Machine-learning estimates, not calculations

## monoclinic HfO2, nearest-neighbor pair of substitutional indium on the hafnium sublattice and a Be_Hf substitution
ML-estimated HSE06 results
remark: shallow levels aren't counted
-1/-3 ionization level above the VBM: 1.88 eV